Q: What does ML-r2SCAN+rVV10 shifted to the HSE06 gap give for SnSr2Sb2 (Cmc21)?
A: The E_onset (direct absorption, α = 1/μm) is 0.80 eV.

Q: What does ML-DFT-r2SCAN give for CrAl4Sc2Zr3B2 (P-3m1)?
A: The imaginary dielectric function ε_2(633 nm) is 20.9.

Q: What does ML-DFT-HSE06 give for zinc aluminum telluride (P4/nbm)?
A: The electronic part of the polarisability (α_el) is 35.5 Å³ per formula unit.

Q: What does ML-DFT-r2SCAN give for ordered Ba0.6Sr0.4O2 (P1)?
A: The predicted smallest direct band-gap energy E_g,dir is 3.05 eV.